Compound, Method, Remark, Result
Fm-3m Pt(100) on Pbam PbZrO3(100), ML-r2SCAN+rVV10, this method failed a lab check, work of separation 1.24 J/m²
Fm-3m BaF2(111) on I-42d CuInSe2(101), ML-r2SCAN+rVV10 with HSE06 band edges, -, valence offset (film less substrate) -4.46 eV